compound  space group  method  m_e* [m₀]
Ba5Sb4  Cmce  ML-r2SCAN+rVV10  1.25